At the ML-r²SCAN+U and HSE06 level, SnNi(SeO3)2 (space group Cmc21) shows a largest squared electromechanical coupling factor for thickness-shear vibration of 16.5 %. At the ML-r²SCAN and HSE06 level, AgZn3(SnO3)4 (space group C2) shows a largest squared electromechanical coupling factor for thickness-shear vibration of 1.7 %. According to ML-r²SCAN, AgCdAlTe3 (space group Cc) has a largest squared electromechanical coupling factor for thickness-shear vibration of 0.6 %. According to ML-r²SCAN+rVV10 and r²SCAN, AgInSiS4 (space group I-4) has a largest squared electromechanical coupling factor for thickness-shear vibration of 4.9 %. At the ML-r²SCAN+rVV10 and r²SCAN level, CaTe3 (space group P31) shows a largest squared electromechanical coupling factor for thickness-shear vibration of 9.2 %. At the ML-r²SCAN+rVV10 and r²SCAN level, FrTlBr4 (space group P212121) shows a largest squared electromechanical coupling factor for thickness-shear vibration of 0.4 %. At the ML-r²SCAN and HSE06 level, Pd5CuF8 (space group I-4) shows a largest squared electromechanical coupling factor for thickness-shear vibration of 1.3 %. At the ML-r²SCAN+rVV10 and r²SCAN level, HfZrS6 (space group Pm) shows a largest squared electromechanical coupling factor for thickness-shear vibration of 0.1 %. According to ML-r²SCAN, Be2Ti2As3Sb (space group C2) has a largest squared electromechanical coupling factor for thickness-shear vibration of 0.7 %. According to ML-r²SCAN, KLi3Pb2F12 (space group Pm) has a largest squared electromechanical coupling factor for thickness-shear vibration of 3.0 %. At the ML-r²SCAN level, Ba2La3H13 (space group P1) shows a largest squared electromechanical coupling factor for thickness-shear vibration of 3.1 %. According to ML-r²SCAN, SrCa3SnN4 (space group Cm) has a largest squared electromechanical coupling factor for thickness-shear vibration of 13.3 %. According to ML-r²SCAN, Sc6CrCu3Te9S4 (space group P1) has a largest squared electromechanical coupling factor for thickness-shear vibration of 0.6 %. At the ML-r²SCAN and HSE06 level, Nd3ZnInS7 (space group P63) shows a largest squared electromechanical coupling factor for thickness-shear vibration of 9.9 %. At the ML-r²SCAN+rVV10 and r²SCAN level, Zn5Te4O (space group Imm2) shows a largest squared electromechanical coupling factor for thickness-shear vibration of 0.9 %. According to ML-r²SCAN, TiWFe4BeSi (space group I41md) has a largest squared electromechanical coupling factor for thickness-shear vibration of 0.4 %. At the ML-r²SCAN+U and HSE06 level, MnOsMoO6 (space group P42nm) shows a largest squared electromechanical coupling factor for thickness-shear vibration of 1.1 %. According to ML-r²SCAN+rVV10 and r²SCAN, Ca2MgAs2 (space group Cmc21) has a largest squared electromechanical coupling factor for thickness-shear vibration of 7.1 %. At the ML-r²SCAN level, Zn3ScGaO6 (space group R3m) shows a largest squared electromechanical coupling factor for thickness-shear vibration of 0.6 %. At the ML-r²SCAN level, Cu2Fe2TeSe3 (space group C2) shows a largest squared electromechanical coupling factor for thickness-shear vibration of 0.1 %. According to ML-r²SCAN, HgSiN2 (space group Pna21) has a largest squared electromechanical coupling factor for thickness-shear vibration of 2.8 %. According to ML-r²SCAN+U and HSE06, TaNb2AlO6 (space group R3) has a largest squared electromechanical coupling factor for thickness-shear vibration of 1.9 %. According to ML-r²SCAN, SrPd(NbO3)4 (space group P1) has a largest squared electromechanical coupling factor for thickness-shear vibration of 13.0 %. According to ML-r²SCAN, Li2HgPdS4 (space group Pmn21) has a largest squared electromechanical coupling factor for thickness-shear vibration of 3.9 %.